These calculated values have been blurred a little, so none is exact

bulk 2H-WSe2, P(i) with charge 0, unpaired electrons: 1 | approximate HSE06 | migration energy (within the (0 0 1) plane): 2.09 eV
GaSb [F-43m], mobile interstitial Ti in charge state +1, zinc-blende, unpaired electrons: 3 | approximate r2SCAN (remark: The search reached its limit of time before it had tried every likely hop, so a lower path is likelier than usual) | hopping barrier for long-range diffusion (in all three dimensions): 1.22 eV
zinc-blende AlAs, La on interstitial sites with charge +3 | approximate r2SCAN (remark: In r2SCAN a form with the displaced host atom further from the guest, or the host further rearranged, lies up to 0.2 eV below the lowest compact form) | migration energy (in all three dimensions): 0.08 eV
MgO [Fm-3m], palladium migration by the interstitial mechanism, rock-salt, charge 0 | approximate r2SCAN | energy barrier for diffusion (excluding formation) (in all three dimensions): 0.34 eV
BeO [P63mc], migration of interstitial gallium, wurtzite, charge +3 | approximate r2SCAN | kinetic barrier to long-range diffusion (within the (0 0 1) plane): 2 eV
Rh [Fm-3m], vacancy-mediated Cu_Rh (V_Rh partner), fcc | approximate r2SCAN | migration barrier (in all three dimensions): 1.7 eV